# Output of a DFT surrogate for real and hypothetical materials (not simulated directly)

With ML-DFT (PBEsol), we obtain for the hexagonal NiFeSe(10-11) surface in No. 189 an E_surf of 0.8 J/m².